Estimates for ideal, clean interfaces

estimated r2SCAN+rVV10 gives a cubic TmMg(100)/tetragonal Dy2O2Te(102) junction (remark: this method failed a lab check: work of separation) an ideal work of separation (W_sep) of 2 J/m^2.